{"formula": "LaH2Br", "sg": "C2/c, no. 15", "case": "at T = 300 K", "xc": "ML-r2SCAN+rVV10", "CV per unit volume [MJ/(m³ K)]": 1.4}
{"formula": "Ba3Ca2MgF12 (barium calcium magnesium fluoride)", "sg": "R3m, no. 160", "case": "at T = 300 K", "xc": "ML-DFT-r2SCAN", "CV per unit volume [MJ/(m³ K)]": 2.4}
{"formula": "Pr6Ga11NbO28", "sg": "C2", "case": "at 300 K", "xc": "ML-DFT-r2SCAN", "CV per unit volume [MJ/(m³ K)]": 2.5}
{"formula": "Cd2CuTeO6", "sg": "I4/m", "case": "at 300 K", "xc": "ML-DFT-r2SCAN", "CV per unit volume [MJ/(m³ K)]": 2.7}
{"formula": "TiCu6Sn7O24 (titanium copper tin oxide)", "sg": "Cm, no. 8", "case": "at T = 300 K", "xc": "ML-DFT-r2SCAN", "CV per unit volume [MJ/(m³ K)]": 2.8}
{"formula": "WMgO4", "sg": "I41/amd", "case": "at 300 K", "xc": "ML-DFT-r2SCAN", "CV per unit volume [MJ/(m³ K)]": 2.4}
{"formula": "KNiH3 (potassium nickel hydride)", "sg": "Pmn21, no. 31", "case": "at T = 300 K", "xc": "ML-DFT-r2SCAN", "CV per unit volume [MJ/(m³ K)]": 1.9}
{"formula": "BaMgSe2 (barium magnesium selenide)", "sg": "R-3m, no. 166", "case": "at T = 300 K", "xc": "ML-DFT-r2SCAN", "CV per unit volume [MJ/(m³ K)]": 1.4}
{"formula": "Ba2HgTe3 (barium mercury telluride)", "sg": "Pnma, no. 62", "case": "at T = 300 K", "xc": "ML-r2SCAN+rVV10", "CV per unit volume [MJ/(m³ K)]": 1.1}
{"formula": "CaV2P3O12", "sg": "C2, no. 5", "case": "at T = 300 K", "xc": "ML-r2SCAN+U", "CV per unit volume [MJ/(m³ K)]": 2.2}
{"formula": "MgZn2Cl6 (magnesium zinc chloride)", "sg": "C2, no. 5", "case": "at T = 300 K", "xc": "ML-DFT-r2SCAN", "CV per unit volume [MJ/(m³ K)]": 1.5}
{"formula": "Na4Al4Zn4Se3S9", "sg": "Cm", "case": "at 300 K", "xc": "ML-DFT-r2SCAN", "CV per unit volume [MJ/(m³ K)]": 1.7}
{"formula": "CsKBa6Ru4O18", "sg": "C2/c", "case": "at 300 K", "xc": "ML-DFT-r2SCAN", "CV per unit volume [MJ/(m³ K)]": 2.1}
{"formula": "YAg3PdO4 (yttrium silver palladium oxide)", "sg": "R3, no. 146", "case": "at T = 300 K", "xc": "ML-r2SCAN+rVV10", "CV per unit volume [MJ/(m³ K)]": 2.5}
{"formula": "Ag2CdSnTe4 (silver cadmium tin telluride)", "sg": "I-42m, no. 121", "case": "at T = 300 K", "xc": "ML-r2SCAN+rVV10", "CV per unit volume [MJ/(m³ K)]": 1.2}
{"formula": "Sr7As2Se2O2", "sg": "Pbcn, no. 60", "case": "at T = 300 K", "xc": "ML-r2SCAN+U", "CV per unit volume [MJ/(m³ K)]": 1.4}